Machine-learning estimates, not calculations

Compound, Method, Remark, Work of separation [J/m²]
Lu2WO6(101) deposited on rhombohedral Ga2O3(01-12), estimated r2SCAN+rVV10, -, 2.19
Fd-3m HfW2(100) on Pnnm Bi2O2S(110), estimated r2SCAN+rVV10, this method failed a lab check: work of separation, 2.9